| compound | space group | method | remark | top optical phonon [cm⁻¹] |
|---|---|---|---|---|
| BaCa$_2$Tl$_2$PbS$_5$ | Imma | ML-r2SCAN+rVV10 | without LO-TO splitting | 262 |
| intermetallic BaCaSn | Pnma | ML-r²SCAN | without LO-TO splitting | 174 |
| Ni$_{15}$Ge$_2$O$_{19}$ | P$\bar{3}$1m | ML-r2SCAN+U | without LO-TO splitting | 639 |
| Nb12MoO33 | C2 | ML-r²SCAN | without LO-TO splitting | 994 |